Estimates, from a fitted model

For each compound: ML-estimated band gap [electronvolts]; ML-estimated thermal conductivity [W/m·K]; ML-estimated Debye temperature [K]; ML-estimated shear modulus μ [GPa]
MoSe1.98S0.02 | 1.46 27.6 253 33.4
AgC0.9Si0.1SeNI0.04 | 3.29 0.69 137 6.5
Ba1.9Sr0.1PbO4 | 1.56 1.38 292 40.8
Cs2B4O7 | 6.51 2.49 295 19.8
CaLa2CoS5 | 1.35 1.15 295 34.2
Y3.3Bi0.7BrCl3O4 | 3.99 1.49 284 32.8
Cs2Cr2S5 | 1.25 1.19 189 12.1
Ga3Te1.7Se1.3 | 1.61 6.7 192 17.3
BiSI0.92Cl0.08 | 1.58 0.68 139 12.5
TaCu3S3.76Se0.24 | 2.74 3.11 257 24.0
RuO1.9S0.1 | 0.79 9.6 528 92
CrO0.9F0.1 | 1.83 5.8 512 66
RbYTiO4 | 3.94 1.97 429 52
BaAg2RuSe4 | 0.82 0.57 171 17.4
Pd0.9Rh0.1S2 | 0.80 20.9 257 25.7
Pr2Zn3O6 | 3.61 2.89 400 56
BaAg2SiS4 | 2.40 0.54 223 18.7
Ge2N5NaSm2 | 3.00 3.95 450 69
Ba5Fe3O9F | 2.50 2.38 328 36.3
Pd0.5Cd0.5S | 1.25 3.21 226 21.7
Rb2CeP2O8 | 2.52 2.45 325 24.9
Sn2S1.7SbSe0.3Cl3 | 1.93 0.66 182 11.9
GaBaPSe | 1.94 2.22 259 27.7
CaAl2S3.8Te0.2 | 4.24 1.79 346 24.8